crystal  functional  electron injection barrier [eV]
cobalt(0001) on a fluorite-type ceria(110) substrate  ML-r2SCAN+rVV10 with HSE06 band edges  0.79
scandium(0001) on a Li-terminated γ-LiAlO2-type lithium aluminate (101) substrate  ML-r2SCAN+rVV10 with HSE06 band edges  1.19
platinum(001) on a β-YF3-type yttrium fluoride (001) substrate  ML-r2SCAN+rVV10 with HSE06 band edges  5.38
rhodium(111) on an indium oxide (0001) (corundum type) substrate  ML-r2SCAN+rVV10 with HSE06 band edges  0.15
ruthenium aluminide (110) on a silica(0001) (quartz type) substrate  ML-r2SCAN+rVV10 with HSE06 band edges  2.49
cobalt aluminide (110) on a zircon-type scandium phosphate (100) substrate  ML-r2SCAN+rVV10 with HSE06 band edges  2.09
silver(111) on a B-type pentoxide-type niobium pentoxide (100) substrate  ML-r2SCAN+rVV10 with HSE06 band edges  0.28
CuPd(110) on a zircon-type yttrium phosphate (100) substrate  ML-r2SCAN+rVV10 with HSE06 band edges  4.00
indium(101) on an orthorhombic perovskite-type lanthanum scandate (010) substrate  ML-r2SCAN+rVV10 with HSE06 band edges  2.49
Os(0001) on AlF3(01−12) (rhombohedral trifluoride structure)  ML-r2SCAN+rVV10 with HSE06 band edges  2.42
potassium(110) on an andalusite-type Al2SiO5(101) substrate  ML-r2SCAN+rVV10 with HSE06 band edges  1.44
antimony(0001) on a scheelite-type calcium tungstate (112) substrate  ML-r2SCAN+rVV10 with HSE06 band edges  1.41
aluminum(111) on a Ca-terminated orthorhombic perovskite-type calcium titanate (010) substrate  ML-r2SCAN+rVV10 with HSE06 band edges  0.21
CuAu(101) on a gallium oxide (010) (β-gallia type) substrate  ML-r2SCAN+rVV10 with HSE06 band edges  1.52
nickel monoaluminide (110) on an ilmenite-type magnesium titanate (0001) substrate  ML-r2SCAN+rVV10 with HSE06 band edges  1.34
Ir(001) on GaN(10−10) (wurtzite structure)  ML-r2SCAN+rVV10 with HSE06 band edges  1.65